Rough figures, taken from calculations and perturbed at random.

As for the 2D heterostructure LaOI/YOI (remark: this method failed a lab check: barrier for holes), the VBO (bottom layer relative to the top layer) with approximate r2SCAN+rVV10 with HSE06 band edges comes out at 0.55 eV.
For reference, the approximate r2SCAN+rVV10 with HSE06 band edges VBO (bottom layer relative to the top layer) for the 2D heterostructure ZrSSe/MoTe2 (remark: unreliable, as it has next to no gap; this method failed a lab check: barrier for holes) is about 1.74 eV.
For reference, the approximate r2SCAN+rVV10 with HSE06 band edges VBO (bottom layer relative to the top layer) for the 2D heterostructure PtTe2/PdSe2 (remark: this method failed a lab check: barrier for holes) is -1.58 eV.
In the case of the 2D heterostructure HfS2/CdPSe3 (remark: this method failed a lab check: barrier for holes), the VBO (bottom layer relative to the top layer) from approximate r2SCAN+rVV10 with HSE06 band edges is about 0.60 eV.
Based on approximate r2SCAN+rVV10 with HSE06 band edges, the VBO (bottom layer relative to the top layer) for the 2D heterostructure PdS2/MoSTe (remark: this method failed a lab check: barrier for holes) is estimated at 1.20 eV.
The approximate r2SCAN+rVV10 with HSE06 band edges result for the VBO (bottom layer relative to the top layer) of the 2D heterostructure PbI2/Bi2Te2Se (remark: this method failed a lab check: barrier for holes) is about 1.26 eV.
Modelling the 2D heterostructure HfSeS/GeSe (remark: this method failed a lab check: barrier for holes) with approximate r2SCAN+rVV10 with HSE06 band edges, one finds that the VBO (bottom layer relative to the top layer) is about 1.2 eV.
Q: What is the approximate r2SCAN+rVV10 with HSE06 band edges VBO (bottom layer relative to the top layer) for the 2D heterostructure MgAl2S4/MoSe2 (remark: this method failed a lab check: barrier for holes)? A: about 0.56 eV.
